Estimated by a model fitted to DFT

* P-6m2 MoC(10-10) on Pm-3m NbRh3(110): surrogate r2SCAN+rVV10 work of separation (WoS) 5 J/m²
* P63/mmc WSe2(0001) on Amm2 BaTiO3(100): surrogate r2SCAN+rVV10 work of separation (WoS) 0.5 J/m²
* YSb(100) [Fm-3m]/ScAlN2(010) [Pmc2_1] [wurtzite (10-10)]: surrogate r2SCAN+rVV10 (remark: this method failed a lab check: work of separation) work of separation (WoS) 1.2 J/m²
* TaTe4(110) [P4/mcc]/Ca3SiO(100) [Pnma]: surrogate r2SCAN+rVV10 (remark: this method failed a lab check: work of separation) work of separation (WoS) 1.5 J/m²